Estimated by a model fitted to DFT

Formula & Functional & Remark & Work of separation [J/m²] \\
\hline
γ′-Cu3Al (100) grown on rhombohedral RbLaS2 (0001) & ML-predicted r2SCAN+rVV10 & this method failed a lab check: work of separation & 0.32 \\
Na(110) deposited on Ru(10-10) & ML-predicted r2SCAN+rVV10 & - & 1.77 \\
Pm-3m BaNbO3(100) on P63/mmc NiSb(10-11) & ML-predicted r2SCAN+rVV10 & - & 2.2 \\
Pd$_3$S(001) deposited on Mo$_2$C(010) & ML-predicted r2SCAN+rVV10 & - & 3.52 \\